Approximate values: calculated results with some random noise added.

The approximate HSE06 data give the complex binding energy (energy cost of separating the pair) for neutral defects for a silicon dopant on an antimony site neighboring a gallium antisite on the antimony site in zinc-blende GaSb (remark: Ga_Sb(0) may not be converged) as -0.12 eV.
According to approximate r2SCAN, the E(d = 4.36 Å) − E(nearest pair) for q = 0 (lowest found) for C on Si's site next to Ge on Si's site in 4H-SiC (P63mc) equals -0.1 eV.
Density functional theory with approximate r2SCAN puts the interstitial site energy in the bulk-like region of Si, referenced to the main interfacial site for Mg in place of Ge or Si at the interface of Si0.75Ge0.25 on Si(110) (1.19×10¹⁴ per cm²) (remark: another sort of site lies lower; the alloy is an ordered stand-in) at -0.03 eV.
Approximate HSE06 puts the dopant energy in bulk Al₀.₅Ga₀.₅As relative to bulk GaAs for oxygen substituted for arsenic at the interface of Al₀.₅Ga₀.₅As grown on GaAs(001) (1.56 × 10¹⁴ atoms per square centimeter) at -1.1 eV.
The approximate r2SCAN+rVV10 result for the W_ad (unrelaxed) of single-layer SnS₂ in contact with Pd(110) is 2.3 J m-2.
The approximate r2SCAN result for the (0/2-) defect level above the top of the valence band of a phosphorus dopant on a sulfur site neighboring a nitrogen dopant on a sulfur site in 2H-MoS₂ (remark: N_S–P_S(-2) has its parts in two layers) is about 0.0 eV.
Note on an yttrium dopant on a hafnium site neighboring a titanium dopant on a hafnium site in m-HfO₂: complex binding energy (energy cost of separating the pair) for neutral defects with approximate HSE06 is about 0.18 eV.
The table lists the approximate r2SCAN+rVV10 with HSE06 band edges valence band lineup (PdS₂ measured from Bi₂Te₂S) for monolayer Bi₂Te₂S stacked on monolayer PdS₂ (remark: this method failed a lab check: barrier for holes) as about -0.1 eV.
The electron injection barrier shift for P-doped a-Co₀.₅₀Si₀.₅₀/Si contact sample 1 (dopant on Si site 1, layer 1, coordination: 3 Co + 2 Si), according to approximate HSE06 + spin-orbit coupling, is about -0.13 eV.
With approximate r2SCAN, the segregation energy at the most favorable site for Cd solute in hcp Co at 400 K is about -0.66 eV.
This section concerns Al for Si in plane 1 (site 5, with 2 Ti and 3 Si as neighbours) at a contact of amorphous Ti0.50Si0.50 on Si, wide sample 9, whose electron injection barrier shift in approximate r2SCAN (VASP, relaxed) is -0.07 eV.
